Learned estimates of DFT results for real and hypothetical materials (not simulated directly):

Compound & Space group & Case & Functional & Workfunction [eV] \\
\hline
Fe3Pb3Mg4 & R-3 & (10-11) surface & ML-r2SCAN+rVV10 & 3.9 \\
VPd2 & P-3m1 & (12-31) surface plane & ML-r²SCAN & 4.5 \\
Ca2MgTcO6 & C2/m & (001) surface plane & ML-r²SCAN & 2.9 \\
Y5Ru4Mo10 & P4/mbm & (100) surface plane & ML-r²SCAN & 3.6 \\
LaCo12B6 & R-3m & (10-11) surface & ML-r²SCAN & 3.7 \\
Ti2Sn3Ga & Pmma & (001) surface plane & ML-r²SCAN & 4.3 \\
Al2HfSn & I4/mmm & (101) surface plane & ML-r²SCAN & 4.2 \\
Sr2ZrPt7Ge3 & I-4m2 & (112) surface plane & ML-r²SCAN & 3.9 \\
Mn2RuGe & P4/mmm & (111) surface plane & ML-r²SCAN & 4.5 \\
Y2GeS & I41/amd & (310) surface plane & ML-r2SCAN+rVV10 & 3.7 \\
CeTa15V3Ir7 & Imm2 & (110) surface & ML-LDA & 4.2 \\
YMg5CuAu & Immm & (010) surface plane & ML-r2SCAN+rVV10 & 3.5 \\